Please note that all values here are machine-learned estimates of the indicated method's results, not actual calculations or measurements. Some random noise has been added.

Entry for the Al(111)/TiSi-ended Ti5Si3(0001) interface after the addition of fluorine at an areal density of 8.4 nm^-2 (remark: this method has passed no lab check, and failed one on pairs that react): surrogate r2SCAN+rVV10 relaxed separation work (lower of the values for leaving the impurity on the film or on the substrate) = 1.4 J/m2.
For the relaxed work of separation for Ag(111) on MoSi2(001) with 0.85 ML of silicon where the two meet (remark: not checked against measurements), the surrogate r2SCAN value is about 1.09 J/m2.
As for TiSi(210) covered first with 1/3 ML of nitrogen and then with CuAu(101) (remark: this method has passed no lab check, and failed one on pairs that react), the work of separation (relaxed separated slabs minus the joined interface, per unit area, with the impurity on its preferred side) with surrogate r2SCAN+rVV10 comes out at 1.79 J/m2.
For the work of separation after relaxation for the Mo(110)/ZrC(110) interface with 8.0 atoms of nitrogen per square nanometre (remark: this method has passed no lab check, and failed one on pairs that react), the surrogate r2SCAN+rVV10 value is 4.1 J/m2.
Within surrogate r2SCAN, the interfacial work of separation (both surfaces relaxed, impurity retained by the one that binds it more strongly) for the Ti(0001)/CaF2(111) boundary decorated with an amount of fluorine equivalent to 0.42 ML (remark: not checked against measurements) comes to about 0.5 J/m2.
Estimated interfacial work of separation for Pt(111) on Li2O(111) with manganese at a dose of 4.8e14 cm^-2 where the two meet (remark: this method failed a lab check: a work of adhesion's change between two substrates) (surrogate r2SCAN+rVV10): about 2.2 J/m2.
With surrogate r2SCAN, the relaxed separation energy per unit area for the K(110)/MoC(10-11) interface after the addition of carbon impurities at 1.1e15 cm⁻² (remark: not checked against measurements) is about 0.87 J/m2.
Method: surrogate r2SCAN+rVV10; property: relaxed work of separation; structure: an interface holding 0.62 ML of fluorine between TiAl(101) and Ta2C(01-12) (remark: this method has passed no lab check, and failed one on pairs that react); value: 1.3 J/m2.
With exchange and correlation described by surrogate r2SCAN, the work of adhesion (energy per area to part the interface into relaxed surfaces, leaving the impurity where the energy is lower) for rock salt-structured TaN(001) coated with Cu(001), with an amount of carbon equivalent to 0.62 ML at the boundary (remark: not checked against measurements) is 2.2 J/m2.
In surrogate r2SCAN, the interfacial work of separation (both surfaces relaxed, impurity retained by the one that binds it more strongly) associated with NbB(010) coated with TiN(001), with 10.8 aluminum atoms per square nanometre at the boundary (remark: not checked against measurements) is 1.1 J/m2.
The surrogate r2SCAN+rVV10 relaxed separation work for Pd(111) on C-ended WC(0001) with boron at an areal density of 8.0 nm^-2 between them (remark: this method has passed no lab check, and failed one on pairs that react) is 2.4 J/m2.
Turning to RuAl(110) on ReB2(10-10) with chlorine at an areal density of 2.8 nm^-2 trapped beneath the film (remark: not checked against measurements), the surrogate r2SCAN work of separation amounts to 1.3 J/m2.
With surrogate r2SCAN+rVV10, the interfacial work of separation for the Tl(0001)/Zr-ended Zr2SnC(0001) interface after the addition of 10.2 hydrogen atoms per square nanometre (remark: this method has passed no lab check, and failed one on pairs that react) is 0.5 J/m2.
Here the relaxed separation work (lower of the values for leaving the impurity on the film or on the substrate) for a film of Al(111) on B-ended ZrB2(0001) with oxygen at 2/3 monolayer coverage at the interface (remark: this method has passed no lab check, and failed one on pairs that react) is given by surrogate r2SCAN+rVV10 as 3.21 J/m2.
For Ag(111) on TaN-ended Ta2N(-12-11) with 10.8 atoms/nm² of fluorine trapped beneath the film (remark: not checked against measurements), the relaxed work of separation (impurity left on the energetically preferred surface) at the surrogate r2SCAN level of theory is 0.07 J/m2.
Based on surrogate r2SCAN, the relaxed work of separation (impurity left on the energetically preferred surface) for an overlayer of In(101) on CoSi2(110) with 1.0e15 nitrogen atoms per square centimetre at the buried interface (remark: not checked against measurements) is estimated at 1.0 J/m2.
Question: For Cu(111) bonded to baddeleyite-structured ZrO2(-111) with a sheet density of 1.1e15 sulfur atoms per cm² in between (remark: this method failed a lab check: a work of adhesion's change between two substrates), what is the work of adhesion (energy per area to part the interface into relaxed surfaces, leaving the impurity where the energy is lower) in surrogate r2SCAN+rVV10? Answer: 0.4 J/m2.
If surrogate r2SCAN is used for an interface holding carbon at an areal density of 3.3 nm^-2 between Pd(111) and Zr-ended ZrB2(0001) (remark: not checked against measurements), the resulting work of separation (relaxed, with the impurity staying on whichever surface gives the lower energy) is 4.62 J/m2.
